tetragonal titanium beryllide by ML-r2SCAN -> intrinsic resistivity at 300 K 10.9 μΩ·cm
Au5In2 [C2/c] by ML-r2SCAN -> intrinsic resistivity at 300 K 16.1 μΩ·cm
Mn<sub>5</sub>SiB<sub>2</sub> [I4/mcm, tetragonal] by ML-PBEsol -> intrinsic resistivity at 300 K 66 μΩ·cm
Cu<sub>2</sub>Y<sub>3</sub>Si<sub>12</sub> [P2, monoclinic] by ML-PBEsol -> intrinsic resistivity at 300 K 44.1 μΩ·cm
LaPdIn [Pnma] by ML-r2SCAN -> intrinsic resistivity at 300 K 71 μΩ·cm
skutterudite Ru<sub>4</sub>NdSb<sub>12</sub> by ML-r2SCAN -> intrinsic resistivity at 300 K 193 μΩ·cm
CuPd<sub>9</sub>V<sub>2</sub> [P4/mmm, tetragonal] by ML-r2SCAN -> intrinsic resistivity at 300 K 35.4 μΩ·cm
CuFe<sub>2</sub>Y<sub>5</sub> [I4/mcm, tetragonal] by ML-r2SCAN -> intrinsic resistivity at 300 K 148 μΩ·cm
Ag<sub>2</sub>Sr<sub>3</sub>Si<sub>2</sub> [Immm, orthorhombic] by ML-r2SCAN -> intrinsic resistivity at 300 K 70 μΩ·cm
Rb<sub>2</sub>H [P-3m1, trigonal] by ML-r2SCAN -> intrinsic resistivity at 300 K 16.8 μΩ·cm
Au<sub>8</sub>Pt<sub>4</sub>Ba [I4/mmm, tetragonal] by ML-PBEsol -> intrinsic resistivity at 300 K 15.5 μΩ·cm
Ca<sub>3</sub>Sr<sub>5</sub> [P4/mmm, tetragonal] by ML-r2SCAN -> intrinsic resistivity at 300 K 21.6 μΩ·cm